Machine-learning estimates for known or invented materials (not calculations):

rhombohedral SbI$_{3}$ (R$\bar{3}$), Sb-site Ge
functional: ML-r2SCAN+rVV10 with HSE06 band edges
remark: further charges may be stable
charge-state transition level (−1/0) referenced to the VBM: 0.69 eV